Estimates, from a fitted model

For each compound: ML-estimated atomic volume [Å³ per atom]; ML-estimated Knoop hardness [GPa]; ML-estimated volume modulus [GPa]
ScB₂N₂, 9.2, 16.6, 180
SO₂F₄, 14.4, 0.89, 7.3
Ba0.65Sr0.35F2, 18.4, 1.34, 59
KSrSb, 38, 1.51, 25
RbLa₂VO₆ (No. 14), 16.7, 4.41, 65
SmB₂C₂, 10.6, 4.82, 130
Cs₃GdSc₄O₁₂, 16.0, 5.5, 90
TmKO₂ (No. 166), 15.5, 4.06, 90
Tl₀.₉₆In₀.₉Sn₀.₀₄S₂, 25, 0.91, 33
Ca3NiRhS6 (C2/c), 19.8, 3.84, 65
RbKTeSe4, 33, 1.00, 16
Rb2.85Cs0.15NaW2O8, 18.8, 2.05, 31
TaAl2In, 17.3, 3.23, 120
TbLuTl₄, 26, 1.18, 59
ZnCo₂P₆H₄O₁₄, 12.2, 4.30, 41
ErPtO (No. 187), 15.5, 7.0, 170